These calculated values have been blurred a little, so none is exact.

Turning to In0.4375Al0.5625P/Al0.9375Ga0.0625As on AlAs0.5625P0.4375(110), the approximate HSE06+SOC valence band offset of In$_{0.4375}$Al$_{0.5625}$P with respect to Al$_{0.9375}$Ga$_{0.0625}$As amounts to about -0.42 eV.
Next is the In$_{0.0625}$Ga$_{0.9375}$As$_{0.75}$Sb$_{0.25}$/In$_{0.25}$Ga$_{0.75}$As$_{0.625}$Sb$_{0.375}$ heterojunction, coherently strained to (001)-oriented InP, where approximate HSE06+SOC puts the valence band offset of In$_{0.0625}$Ga$_{0.9375}$As$_{0.75}$Sb$_{0.25}$ with respect to In$_{0.25}$Ga$_{0.75}$As$_{0.625}$Sb$_{0.375}$ at about 0.00 eV.
For the ZnS$_{0.625}$Se$_{0.0625}$Te$_{0.3125}$/Hg$_{0.125}$Mg$_{0.875}$S heterojunction, coherently strained to (001)-oriented GaAs, approximate HSE06+SOC gives the valence band offset of ZnS$_{0.625}$Se$_{0.0625}$Te$_{0.3125}$ with respect to Hg$_{0.125}$Mg$_{0.875}$S as 1.48 eV.
Going by approximate HSE06+SOC, the valence band offset of AlN with respect to In$_{0.125}$Al$_{0.875}$N for the AlN/In$_{0.125}$Al$_{0.875}$N heterojunction, coherently strained to (0001)-oriented Al$_{0.1875}$Ga$_{0.8125}$N (remark: this method failed a lab check: barrier for holes) should be about -0.2 eV.
For AlAs0.625Sb0.375/In0.8125Al0.1875As on GaP0.25Sb0.75(001), the valence band offset of AlAs$_{0.625}$Sb$_{0.375}$ with respect to In$_{0.8125}$Al$_{0.1875}$As at the approximate HSE06+SOC level of theory is about -0.1 eV.
The approximate HSE06+SOC functional places the valence band offset of In$_{0.125}$Al$_{0.5}$Ga$_{0.375}$Sb with respect to In$_{0.125}$Al$_{0.875}$As$_{0.375}$Sb$_{0.625}$ for the In$_{0.125}$Al$_{0.5}$Ga$_{0.375}$Sb/In$_{0.125}$Al$_{0.875}$As$_{0.375}$Sb$_{0.625}$ heterojunction, coherently strained to (001)-oriented InAs at about 0.36 eV.
At the approximate HSE06+SOC level, the valence band offset of ZnS$_{0.125}$Te$_{0.875}$ with respect to GaSb for the ZnS$_{0.125}$Te$_{0.875}$/GaSb heterojunction, coherently strained to (110)-oriented GaSb is about -0.55 eV.
Within the approximate HSE06+SOC approximation, the valence band offset of Hg$_{0.1875}$Mg$_{0.8125}$S with respect to AlAs$_{0.25}$P$_{0.75}$ for the Hg$_{0.1875}$Mg$_{0.8125}$S/AlAs$_{0.25}$P$_{0.75}$ heterojunction, coherently strained to (110)-oriented Ge takes the value about -1.42 eV.
Q: What is the approximate dielectric-dependent hybrid+SOC valence band offset of K$_{0.5}$Na$_{0.5}$NbO$_{3}$ with respect to BaHf$_{0.75}$Ti$_{0.25}$O$_{3}$ for the K$_{0.5}$Na$_{0.5}$NbO$_{3}$/BaHf$_{0.75}$Ti$_{0.25}$O$_{3}$ heterojunction, coherently strained to (001)-oriented PrScO$_{3}$? A: 0.5 eV.
The predicted valence band offset of Sr$_{0.5}$Pb$_{0.5}$TiO$_{3}$ with respect to SrZr$_{0.5}$Sn$_{0.5}$O$_{3}$ for the Sr$_{0.5}$Pb$_{0.5}$TiO$_{3}$/SrZr$_{0.5}$Sn$_{0.5}$O$_{3}$ heterojunction, coherently strained to (001)-oriented KTa$_{0.5}$Nb$_{0.5}$O$_{3}$, using approximate dielectric-dependent hybrid+SOC, is 1.3 eV.
When the Ge/Zn$_{0.75}$Cd$_{0.25}$Se heterojunction, coherently strained to (110)-oriented GaAs is treated with approximate HSE06+SOC, the valence band offset of Ge with respect to Zn$_{0.75}$Cd$_{0.25}$Se is 1.3 eV.
The table lists the approximate HSE06+SOC valence band offset of In$_{0.5625}$Al$_{0.4375}$As with respect to AlAs$_{0.6875}$Sb$_{0.3125}$ for the In$_{0.5625}$Al$_{0.4375}$As/AlAs$_{0.6875}$Sb$_{0.3125}$ heterojunction, coherently strained to (001)-oriented GaAs$_{0.5}$Sb$_{0.5}$ as about -0.14 eV.
This section concerns the GaAs/Al$_{0.1875}$Ga$_{0.8125}$As heterojunction, coherently strained to (110)-oriented GaAs$_{0.875}$P$_{0.125}$, whose valence band offset of GaAs with respect to Al$_{0.1875}$Ga$_{0.8125}$As in approximate HSE06+SOC is about 0.11 eV.
Result for the In$_{0.25}$Al$_{0.75}$Sb/In$_{0.5625}$Al$_{0.4375}$Sb heterojunction, coherently strained to (001)-oriented In$_{0.5625}$Al$_{0.4375}$Sb, approximate HSE06+SOC level, valence band offset of In$_{0.25}$Al$_{0.75}$Sb with respect to In$_{0.5625}$Al$_{0.4375}$Sb: about -0.3 eV.
We consider the Si$_{0.125}$Ge$_{0.875}$/Si$_{0.75}$Ge$_{0.25}$ heterojunction, coherently strained to (001)-oriented Si$_{0.75}$Ge$_{0.25}$, for which the approximate HSE06+SOC valence band offset of Si$_{0.125}$Ge$_{0.875}$ with respect to Si$_{0.75}$Ge$_{0.25}$ is about 0.4 eV.
The approximate HSE06+SOC data give the valence band offset of In$_{0.0625}$Ga$_{0.9375}$Sb with respect to Al$_{0.8125}$Ga$_{0.1875}$As$_{0.0625}$Sb$_{0.9375}$ for In0.0625Ga0.9375Sb/Al0.8125Ga0.1875As0.0625Sb0.9375 on Al0.625Ga0.375Sb(001) as about 0.35 eV.
The predicted valence band offset of In$_{0.25}$Al$_{0.75}$As$_{0.125}$P$_{0.875}$ with respect to In$_{0.4375}$Ga$_{0.5625}$P for In0.25Al0.75As0.125P0.875/In0.4375Ga0.5625P on GaAs(001), using approximate HSE06+SOC, is about -0.3 eV.
Approximate HSE06+SOC puts the valence band offset of GaAs$_{0.125}$P$_{0.875}$ with respect to AlP for the GaAs$_{0.125}$P$_{0.875}$/AlP heterojunction, coherently strained to (001)-oriented GaAs at 0.61 eV.
